Surrogate-model predictions for materials that may not exist (not simulated directly)

Within ML-r2SCAN+rVV10, glassy Hf$_{19.1}$Y$_{12.2}$Ta$_{3.5}$O$_{65.2}$ (remark: a learned potential made the glass) is found to have a formation energy of -3.73 eV/atom.
amorphous HfSiO$_4$ with an AuGa metal gate was studied in ML-DFT-r2SCAN (remark: a learned potential made the glass; this method failed a lab check), where its effective work function equals 4.37 eV.
BaCaAgBi (F$\bar{4}$3m, no. 216) was studied in ML-r2SCAN+rVV10, where its formation energy from the elements equals -0.69 eV/atom.
Within ML-DFT-r2SCAN, Sc$_2$AlB$_2$ (Cmmm, no. 65) is found to have a formation energy from the elements of -0.66 eV/atom.
Within ML-DFT-r2SCAN, an isolated Zr impurity in elemental manganese (Mn) (I$\bar{4}$3m, no. 217) is found to have a heat of solution with respect to the pure elemental solute of -0.18 eV.
Within ML-r2SCAN+rVV10 with HSE06 band edges, Pt(001) on MgO(110) (rock salt structure) is found to have a Schottky barrier height for electrons of 3.63 eV.
Within ML-r2SCAN with HSE06 band edges, NbPd$_3$/AlSb (001) (remark: this method failed a lab check) is found to have a Schottky barrier height for electrons of 1.01 eV.
Within ML-DFT-HSE06, substitutional W on the Ta site (W$_{\mathrm{Ta}}$) in aluminum orthotantalate (AlTaO$_4$) (Pbcn, no. 60) (remark: further charges may be stable) is found to have a charge-state transition level (0/1-) referenced to the VBM of 4.00 eV.